crystal; method; remark; result
film of ZnAl2O4(111) on Lu2O3(110); ML-r2SCAN+rVV10 with HSE06 band edges; -; CBO (ZnAl2O4 relative to Lu2O3) 0.4 eV
film of tetragonal GeO2(110) on Ba2ZnN2(110); ML-r2SCAN+rVV10 with HSE06 band edges; -; CBO (GeO2 relative to Ba2ZnN2) -0.6 eV
film of hexagonal CdSe(10-10) on Ag2ZnSiS4(010); ML-r2SCAN+rVV10 with HSE06 band edges; -; CBO (CdSe relative to Ag2ZnSiS4) -1.2 eV
film of SiO2(001) [P4_12_12] on BaS(100); ML-r2SCAN+rVV10 with HSE06 band edges; -; CBO (SiO2 relative to BaS) 1.7 eV
Fm-3m MgS(100) on F-43m CdS(110); ML-r2SCAN+rVV10 with HSE06 band edges; -; CBO (MgS relative to CdS) 1.6 eV
film of Cu2CdSiTe4(001) on Cu2MgSiS4(110); ML-r2SCAN+rVV10 with HSE06 band edges; -; CBO (Cu2CdSiTe4 relative to Cu2MgSiS4) -1.1 eV
Pmn21 Cu3PSe4(010) on Ia-3 Tm2O3(110); ML-r2SCAN+rVV10 with HSE06 band edges; 4f levels left out; CBO (Cu3PSe4 relative to Tm2O3) -2.6 eV
film of GaAs(110) on TiS3(001); ML-r2SCAN+rVV10 with HSE06 band edges; -; CBO (GaAs relative to TiS3) 0.8 eV
film of BaWO4(001) on NaBr(100); ML-r2SCAN+rVV10 with HSE06 band edges; -; CBO (BaWO4 relative to NaBr) -0.4 eV
film of SrBiO3(010) on Dy2O3(110); ML-r2SCAN+rVV10 with HSE06 band edges; 4f levels left out; CBO (SrBiO3 relative to Dy2O3) -3.0 eV
I-42d CuInSe2(101) on Fd-3m Ge(100); ML-r2SCAN+rVV10 with HSE06 band edges; -; CBO (CuInSe2 relative to Ge) -0.7 eV
film of Sr3BiN(110) on K2PtS2(001); ML-r2SCAN+rVV10 with HSE06 band edges; -; CBO (Sr3BiN relative to K2PtS2) 0.4 eV
C2/m As2Te3(001) on P21/c ZnAs2(100); ML-r2SCAN+rVV10 with HSE06 band edges; -; CBO (As2Te3 relative to ZnAs2) -0.4 eV
Fm-3m LiF(100) on P-3m1 Mg3Sb2(0001); ML-r2SCAN+rVV10 with HSE06 band edges; -; CBO (LiF relative to Mg3Sb2) 4.3 eV
film of BaZnOS(001) on InGaO3(0001); ML-r2SCAN+rVV10 with HSE06 band edges; -; CBO (BaZnOS relative to InGaO3) 2.4 eV
film of NaCl(100) on Bi2TeS5(100) [Aem2]; ML-r2SCAN+rVV10 with HSE06 band edges; -; CBO (NaCl relative to Bi2TeS5) 3.4 eV
film of CaTiO3(001) on TaRuSb(110); ML-r2SCAN+rVV10 with HSE06 band edges; -; CBO (CaTiO3 relative to TaRuSb) -0.8 eV
film of Ba2OTe(001) on AlSb(110); ML-r2SCAN+rVV10 with HSE06 band edges; -; CBO (Ba2OTe relative to AlSb) 0.1 eV
film of SrF2(111) on SrTa4O11(10-12); ML-r2SCAN+rVV10 with HSE06 band edges; -; CBO (SrF2 relative to SrTa4O11) 1.8 eV
film of Ca2Ge(100) on PbS(100); ML-r2SCAN+rVV10 with HSE06 band edges; -; CBO (Ca2Ge relative to PbS) 1.0 eV
film of RbDyO2(10-14) on rhombohedral Al2O3(11-23); ML-r2SCAN+rVV10 with HSE06 band edges; 4f levels left out; CBO (RbDyO2 relative to Al2O3) -2.5 eV
Fm-3m KBr(100) on I4/mmm Pr2O2Te(103); ML-r2SCAN+rVV10 with HSE06 band edges; 4f levels left out; CBO (KBr relative to Pr2O2Te) 0.2 eV
film of Ba2NF(0001) on Ca5P3O12F(11-20); ML-r2SCAN+rVV10 with HSE06 band edges; -; CBO (Ba2NF relative to Ca5P3O12F) -1.6 eV
film of LiAlGe(100) on SrN6(011); ML-r2SCAN+rVV10 with HSE06 band edges; -; CBO (LiAlGe relative to SrN6) -0.9 eV